However they are worded, all statements below give machine-learned estimates of the named method's results, not calculations or measurements. Some random noise has been added.

With the ML-predicted r2SCAN functional, the minimum segregation energy (interface minus semiconductor interior, at the most favourable site) for Te on the Si sublattice at the interface that Si(001) forms with alpha-FeSi2 (tetragonal) (remark: an idealized interface) works out to -1.9 eV.
The value we adopt for the ML-predicted r2SCAN minimum segregation energy (interface minus semiconductor interior, at the most favourable site) of the Al interstitial at the interface that Ge(110) forms with ScGa3 (remark: an idealized interface) is about -2.7 eV.
Modelling an interface between ScCu and Si(001) containing a single P atom replacing Si (remark: an idealized interface) with ML-predicted r2SCAN, one finds that the best-site segregation energy is -0.55 eV.
For the dopant segregation energy of an extra Cl atom between lattice sites placed at the amorphous Sc0.9Si0.1O1.55-on-Ge(001) interface (remark: an idealized interface; a learned potential made the glass), ML-predicted r2SCAN yields about -2.8 eV.
Within the ML-predicted r2SCAN approximation, the best-site segregation energy for the Ti_i defect at the boundary between SiGe(110) and a film of YSi (remark: an idealized interface) takes the value -1.3 eV.
We report the ML-predicted r2SCAN interface segregation energy (lowest-energy interface site minus semiconductor bulk site) for the amorphous Sn0.6Zn0.4O1.6/Si(001) heterointerface hosting the Zr_i defect (remark: an idealized interface; a learned potential made the glass) as -3.39 eV.
In this work, the bulk-to-interface segregation energy for an interstitial Ti atom where Bi meets Si(111) (remark: an idealized interface) at the ML-predicted r2SCAN level is about -0.9 eV.
Property: segregation energy (best interface site versus semiconductor bulk, negative values favour pile-up); system: substitutional S on the Si site at the interface between NiP3 and Si(110) (remark: an idealized interface); ML-predicted r2SCAN value: -2.0 eV.
